Machine-learning estimates, not calculations

crystal & symmetry & case & theory & remark & E(+2/+1) - E_VBM [eV] \\
\hline
3C-SiC & F-43m & S on C's site next to Sn on Si's site & estimated DFT-HSE06 & shallow levels aren't counted & 2.18 \\